None of the values below was calculated or measured; each is a machine-learned estimate of what the named method would yield. Some random noise has been added.

When EuSi2 on SiGe (001) with interstitial Co at the interface (remark: an idealized interface) is treated with ML-predicted DFT-r2SCAN, the energy of segregation (dopant at the optimal interface site minus dopant in the semiconductor) is about -2.03 eV.
For the $\mathrm{Ta_{i}}$-$\mathrm{Ti_{Ge}}$ associate in diamond-cubic Ge, the binding energy of the complex (neutral pair from neutral constituents, isolated defects minus complex) at the ML-predicted DFT-HSE06 level of theory is 1.3 eV.
For the pairing energy for neutral pair from neutral constituents (energy released on pairing) of the H_O–Li_i complex in sinoite (disilicon dinitride oxide), ML-predicted DFT-HSE06 yields about 2.8 eV.
For the Mo3Ge/Si (111) interface with substitutional Te on the Si site (remark: an idealized interface), the ML-predicted DFT-r2SCAN energy of segregation (dopant at the optimal interface site minus dopant in the semiconductor) is -1.37 eV.
ML-predicted DFT-r2SCAN puts the relaxed work of separation (impurity left on the energetically preferred surface) for the Cd (0001)/rock salt-type ZrC (001) interface after the addition of 10.9 atoms/nm² of Si (remark: not checked against measurements) at 0.75 J m-2.
Entry for an overlayer of Ag (001) on FeB-type HfSi (111) with 0.67 ML of Cl at the buried interface (remark: not checked against measurements): ML-predicted DFT-r2SCAN interfacial work of separation (both surfaces relaxed, impurity retained by the one that binds it more strongly) = 0.3 J m-2.
Estimated work of separation (relaxed separated slabs minus the joined interface, per unit area, with the impurity on its preferred side) for CuZn (110) bonded to TaN (001) (rock salt type) with O at 0.70 monolayer coverage in between (remark: this method has passed no lab check, and failed one on pairs that react) (ML-predicted r²SCAN+rVV10): 1.12 J m-2.
Estimated relaxed separation energy per unit area for a film of Sb (0001) on tugarinovite-type MoO2 (010) with Cl impurities at 1.2e15 cm⁻² at the interface (remark: this method has passed no lab check, and failed one on pairs that react) (ML-predicted r²SCAN+rVV10): 0.8 J m-2.
As for the complex formed by a substitutional Re impurity at the W site and Fe at an interstitial site (Re_W–Feᵢ) in 2H-tungsten disulfide, the pair binding energy (neutral pair from neutral constituents, isolated defects minus complex) with ML-predicted DFT-HSE06 comes out at about 1.01 eV.
Evaluating the capture energy (drop in energy on adding one neutral interstitial to the neutral cluster) for interstitial W attached to the vacancy-dopant cluster S3V in Si-I with ML-predicted DFT-HSE06 gives 1.17 eV.
The ML-predicted r²SCAN+rVV10 data give the relaxed adhesion energy (work per area to split the interface, minimized over which surface keeps the impurity) for Ru (0001)/In2O3 (0001) (corundum type) with 11.5 atoms of F per square nanometre between film and substrate (remark: this method failed a lab check: a work of adhesion's change between two substrates) as about 0.8 J m-2.
Checked the ML-predicted r²SCAN+rVV10 relaxed interfacial work of separation for Pt (001) on zircon-type ZrSiO4 (100) with 0.33 ML of O trapped beneath the film (remark: this method failed a lab check: a work of adhesion's change between two substrates) and got 1.33 J m-2.
Evaluating the energy of segregation (dopant at the optimal interface site minus dopant in the semiconductor) for a single Be atom replacing Si at the PdSi/Si (110) interface (remark: an idealized interface) with ML-predicted DFT-r2SCAN gives -1.5 eV.
The short answer is that the ML-predicted DFT-r2SCAN solute segregation energy (energy with the dopant at its preferred interface site less that with it in the semiconductor) for Ru on SiGe (001) with the W_i defect at the interface (remark: an idealized interface) is -3.3 eV.
Property: pair binding energy (neutral defects, energy released on pairing); system: sodium on a lattice site paired with an interstitial sulfur atom (Na_{Ge}–S_{i}) in diamond-cubic Ge (Fd-3m); ML-predicted DFT-HSE06 value: about 2.1 eV.
If ML-predicted DFT-r2SCAN is used for an interstitial S atom at an interface site in the Ca5Ge3/Si (001) stack (remark: an idealized interface), the resulting segregation energy (negative when the best interface site is more stable than a site inside the semiconductor) is -4.4 eV.
Based on ML-predicted DFT-HSE06, the interstitial-to-cluster binding energy for interstitial Co trapped by the dopant-decorated vacancy Te3V in silicon (Si) (remark: all defects neutral) is estimated at 1.6 eV.
